Estimated by a model fitted to DFT

monoclinic HfO₂, Y–Fe defect pair (Y_Hf–Fe_Hf)
functional: ML-HSE06 hybrid DFT
complex binding energy (positive if bound) for Fe_Hf[-] + Y_Hf[-] ⇌ (Fe_Hf-Y_Hf)[2-]: -0.1 eV

4H-SiC (space group P63mc), Ni on C's site next to P on C's site
functional: ML-estimated HSE06 hybrid DFT
remark: shallow levels aren't counted
(2+/+) charge transition level above the VBM: 0.86 eV

α-Al2O3 (space group R-3c), Ge on Al's site next to Sc on Al's site
functional: estimated HSE06 hybrid DFT
remark: shallow levels aren't counted
(-/3-) charge transition level above the VBM: 7.48 eV